Every entry in this file is a machine-learned estimate of what the listed functional would return, not a calculated or measured result. Some random noise has been added.

For the interface between Ru(0001) and litharge-type PbO(001) containing S at 10.5 atoms per nm² (remark: not checked against measurements), the surrogate r2SCAN work of separation (relaxed separated slabs minus the joined interface, per unit area, with the impurity on its preferred side) is 0.1 J/m².
With the surrogate r2SCAN functional, the work of separation (relaxed separated slabs minus the joined interface, per unit area, with the impurity on its preferred side) for the Nb(110)/wurtzite-type GaN(10-10) interface with 3.0e14 atoms/cm² of Cr (remark: not checked against measurements) works out to 2.6 J/m².
The surrogate r2SCAN functional places the relaxed work of separation for WO3(001) (monoclinic tungsten trioxide structure) covered first with S impurities at 6.5e14 cm⁻² and then with CuAu(101) (remark: not checked against measurements) at 0.1 J/m².
Surrogate r2SCAN+rVV10 predicts the work of separation after relaxation for a film of Au(111) on Si-ended X1 oxyorthosilicate-type La2SiO5(010) with Al at 1.00 monolayer coverage at the interface (remark: this method failed a lab check: a work of adhesion's change between two substrates) to be 1.24 J/m2.
The relaxed work of separation (impurity left on the energetically preferred surface) for the V(110)/PbF2(111) (fluorite structure) interface with F at 3.3 atoms per nm² (remark: not checked against measurements), according to surrogate r2SCAN, is about 1.5 J/m2.
